Estimates, from a fitted model

For each compound: ML-estimated fundamental gap [eV]; ML-estimated static relative permittivity; ML-estimated bulk modulus [GPa]
Cd₂GeSe₄, 1.83 10.6 38.9
Te₀.₇₃Se₀.₂₇, 0.68 32.1 19.5
KGdCu₃Te₄, 1.03 12.5 33.6
Na₂HfTeO₆, 3.63 20.9 140
SiPbSe3, 1.87 21.8 32.0
Co0.01Ni0.99Se, 0.23 19.2 96
Ba2GeS2Te2, 1.71 12.3 30.3
K₂TiBr₂Cl₄ [Fm3̄m], 1.96 9.5 15.7
Ba4N3Nb3O9Zr, 2.17 70 138
NaErTiP₂S₉, 1.87 11.0 28.8
Mg₀.₇Cd₀.₃Te, 2.72 8.2 39.1
Sb₂Se₆O₂₁, 4.02 9.2 24.8
Ca₀.₈Mn₀.₂N₂Si, 3.52 12.8 152
Al₀.₄₂In₀.₅₈P, 2.29 11.1 77
Ca₀.₆ZrHg₂.₄Se₂Cl₆, 2.62 14.2 22.5
Ca₃Tl₁₀Cl₁₆, 3.85 18.1 20.2
Rb₂CdSn₂I₈, 2.05 15.8 12.5
BaSO₃, 5.89 9.5 52
HoBS3, 2.80 13.3 70
Pb₀.₉₂Sr₀.₀₈S, 0.77 178 52
Al₀.₉₅Ga₀.₀₅N, 5.88 9.1 208
KMgIO₄, 4.28 7.0 35.3
SbTeBr, 1.35 51 22.9
KNaFeGe₄O₁₀, 2.92 8.3 70